Machine-learning estimates for possibly hypothetical materials (not calculations):

K6ZnS4 (P63mc), Cl on S's site
functional: an ML model of the study of a defect (r2SCAN+rVV10, against HSE06's band edges)
remark: further charges may be stable
defect formation energy E$_{f}$ (E$_{F}$ at midgap, most favorable chemical potentials): 0.15 eV

YPO4 (I41/amd), Si on Y's site, in the growth that favours it most
functional: ML-r2SCAN with HSE06 band edges
remark: further charges may be stable
formation energy for E$_{F}$ in the middle of the band gap: 3.55 eV

C$_{16}$H$_{21}$NO$_{2}$ (Imm2, No. 44), H monovacancy, in the growth that favours it most
functional: ML-r2SCAN with HSE06 band edges
remark: further charges may be stable
formation energy for E$_{F}$ in the middle of the band gap: 1.70 eV

InGaSb2 (P-4m2), interstitial C
functional: an ML model of the study of a defect (r2SCAN+rVV10, against HSE06's band edges)
remark: further charges may be stable
defect formation energy E$_{f}$ (E$_{F}$ at midgap, most favorable chemical potentials): 4.34 eV

ordered MgTe$_{0.5}$S$_{0.5}$ (Cm, No. 8), interstitial Te, in the growth that favours it most
functional: ML-r2SCAN+rVV10 with HSE06 band edges
remark: further charges may be stable
formation energy for E$_{F}$ in the middle of the band gap: 2.06 eV

SrGe$_{2}$P$_{2}$ (P4$_{2}$mc, No. 105), Se dopant on a P site, in the growth that favours it most
functional: ML-r2SCAN with HSE06 band edges
remark: further charges may be stable
formation energy for E$_{F}$ in the middle of the band gap: 1.58 eV

BaS8 (C2/c), K on Ba's site
functional: an ML model of the study of a defect (r2SCAN+rVV10, against HSE06's band edges)
remark: further charges may be stable
defect formation energy E$_{f}$ (E$_{F}$ at midgap, most favorable chemical potentials): -0.18 eV

ordered Mg$_{0.75}$Hg$_{0.25}$Te (P$\bar{4}$3m, No. 215), Ga dopant on a Mg site, in the growth that favours it most
functional: ML-r2SCAN+rVV10 with HSE06 band edges
remark: further charges may be stable
formation energy for E$_{F}$ in the middle of the band gap: 0.08 eV

TmRh7O12 (#2), vacancy on the thulium sublattice, at the chemical potential limit most favorable to the defect
functional: ML-r2SCAN with HSE06 band edges
remark: further charges may be stable
formation energy for E$_{F}$ in the middle of the band gap: 1.79 eV

PdNa$_{2}$S$_{2}$ (Cmc2$_{1}$, No. 36), Cl dopant on a S site, in the growth that favours it most
functional: ML-r2SCAN+rVV10 with HSE06 band edges
remark: further charges may be stable
formation energy for E$_{F}$ in the middle of the band gap: 1.57 eV

CZTS (Cu$_{2}$ZnSnS$_{4}$) (Pmn2$_{1}$, No. 31), P dopant on a S site, in the growth that favours it most
functional: ML-r2SCAN with HSE06 band edges
remark: further charges may be stable
formation energy for E$_{F}$ in the middle of the band gap: 1.21 eV

CaSr$_{2}$Te$_{3}$ (P$\bar{3}$m1, No. 164), La dopant on a Sr site, in the growth that favours it most
functional: ML-r2SCAN+rVV10 with HSE06 band edges
remark: further charges may be stable
formation energy for E$_{F}$ in the middle of the band gap: -0.63 eV

PdZnO$_{3}$ (R3c, No. 161), interstitial O
functional: an ML model of the study of a defect (r2SCAN, against HSE06's band edges)
remark: further charges may be stable
defect formation energy E$_{f}$ (E$_{F}$ at midgap, most favorable chemical potentials): 3.27 eV

chalcopyrite CdSiSb$_{2}$, B interstitial, in the growth that favours it most
functional: ML-r2SCAN+rVV10 with HSE06 band edges
remark: further charges may be stable
formation energy for E$_{F}$ in the middle of the band gap: 3.39 eV

RaCu2GeS4 (P3121), Cu vacancy, in the growth that favours it most
functional: ML-r2SCAN with HSE06 band edges
remark: further charges may be stable
formation energy for E$_{F}$ in the middle of the band gap: -0.05 eV

Cu2MgSiTeSe3 (Cm), In on Mg's site, in the growth that favours it most
functional: ML-r2SCAN with HSE06 band edges
remark: further charges may be stable
formation energy for E$_{F}$ in the middle of the band gap: 0.65 eV